None of the values below was calculated or measured; each is a machine-learned estimate of what the named method would yield. Some random noise has been added.

In the case of RuAl(110) on HfO2(210) (polar orthorhombic hafnia structure) with 4.4e14 F atoms per square centimetre where the two meet (remark: not checked against measurements), the relaxed work of adhesion from surrogate r2SCAN is 0.83 J/m².
The table lists the surrogate r2SCAN relaxed film-substrate work of separation for an overlayer of Zr(0001) on A-type sesquioxide-type La2O3(0001) with 12.2 atoms of B per square nanometre at the buried interface (remark: not checked against measurements) as about 1.47 J/m2.
The short answer is that the surrogate r2SCAN+rVV10 impurity-modified work of separation for a film of Fe(110) on bixbyite-type Sc2O3(110) with Mg at a dose of 7.3e14 cm^-2 at the interface (remark: this method failed a lab check: a work of adhesion's change between two substrates) is about 1.70 J/m².
Estimated relaxed adhesion energy (work per area to split the interface, minimized over which surface keeps the impurity) for the Cr(110)-on-Si2N2O(110) (sinoite structure) interface carrying C at an areal density of 2.6 nm^-2 (remark: this method failed its lab check) (surrogate r2SCAN+rVV10): 2.1 J/m².
In surrogate r2SCAN, the work of separation after relaxation associated with the Tl(0001)/Ga2O3(100) (β-gallia structure) interface with N at a coverage of 1.29 ML (remark: not checked against measurements) is 0.22 J/m².
Our surrogate r2SCAN estimate of the work of separation for Sb(0001) in contact with rock salt-type NaCl(001) across an interface containing C at 1 monolayer coverage (remark: not checked against measurements) is 0.1 J/m2.
In surrogate r2SCAN+rVV10, the interfacial work of separation (both surfaces relaxed, impurity retained by the one that binds it more strongly) associated with Si-ended La2SiO5(010) (X1 oxyorthosilicate structure) coated with Cu(111), with 7.3 H atoms per square nanometre at the boundary (remark: this method failed a lab check: a work of adhesion's change between two substrates) is 0.8 J/m2.
Surrogate r2SCAN+rVV10 puts the work of adhesion (energy per area to part the interface into relaxed surfaces, leaving the impurity where the energy is lower) for the interface between Mo(110) and TaN-ended ε-Fe2N-type Ta2N(11-21) containing an amount of N equivalent to 0.19 ML (remark: this method has passed no lab check, and failed one on pairs that react) at about 3.9 J/m².
